Task: estimate the ML-r2SCAN result for CaCuSbSe3 in Pm.
Answer: highest lattice vibrational frequency 233 cm-1

Q: What does ML-r2SCAN give for orthorhombic BLuO3 in Pna21?
A: The highest lattice vibrational frequency is 1427 cm-1.

Q: What does ML-r2SCAN give for Na4Bi3InS8 in R-3m?
A: The highest lattice vibrational frequency is 288 cm-1.

Task: estimate the ML-r2SCAN result for orthorhombic AlRuSi in Pnma.
Answer: highest lattice vibrational frequency 465 cm-1